ML-PBEsol + SOC predicts that TiSe4 (P4/mcc) has a bulk resistivity at room temperature of 68 μΩ·cm.
an ML model of a learned potential gives glassy aluminum silicon lanthanum oxynitride (Al₀.₅₃Si₀.₂₉La₀.₁₈O₁.₄₁N₀.₁₅₇) a mass per unit volume of 3.56 g/cm3.
ML-r2SCAN+U gives Rb₂MnF₅ (P4/mmm) (remark: without LO-TO splitting) a highest-frequency Γ mode without LO–TO splitting of 564 cm⁻¹.
ML-r²SCAN predicts that Zr3Au on InP(001) has an interfacial energy of -1.02 J m⁻².
ML-r2SCAN+rVV10 predicts that Ba₂SnBiAs (P2₁/m) has a modulus of rigidity (G) of 10.4 GPa.
ML-r2SCAN on a learned potential's paths predicts that O migration by the interstitial mechanism in Tm3Y13O24 (P1) (path: the easiest) has a barrier height for migration of 1.24 eV.
ML-r²SCAN predicts that Ba6Au3Sn (P21/m) has a predicted band gap of 0.00 eV.
ML-r²SCAN gives Sc₄Fe₃Co (P4/nmm) an orientation-averaged linear expansion coefficient α(300 K) of 11.8 ppm/K.
ML-r²SCAN gives Na₃Li₁₀AgBr₆Cl₈ (P1) an effective hole mass of 5.2 m0.
ML-r²SCAN predicts that the (21̄1̄2) surface of NdSbSiO₆ (P312) has a surface energy γ of 1.22 J m⁻².
ML-r2SCAN+rVV10 predicts that the (001) surface of La₂Mg₆ScSbTe₁₂ (Pmma) has an IP of 5.20 eV.
ML-r2SCAN+rVV10 gives the (211) surface of Lu₂ZnSe₄ (Fd3̄m) a surface energy γ of 0.80 J m⁻².